At the ML-DFT (r2SCAN) level, tetragonal CuGaSe4Zn2 in I-42m (T = 300 K) shows a lattice thermal conductivity κl in the c direction of 9.9 W m-1 K-1.

According to ML-DFT (r2SCAN), tetragonal lithium hexafluorostannate in P4_2/mnm (T = 300 K) has a lattice thermal conductivity κl in the c direction of 2.75 W m-1 K-1.